compound  space group  method  splitting between the lowest and second-lowest conduction bands [eV]
monoclinic Na3HoCl6  P21/c  ML-r2SCAN+rVV10  0.0